## tetragonal CrIr2Ru(101) slab in I4/mmm, no. 139
ML-RPBE results
adsorption energy of CH3 by RPBE: 0.45 eV

## tetragonal Li2Cd3Se4 in P-4m2, no. 115
ML-r²SCAN+rVV10 results
static dielectric constant: 9.2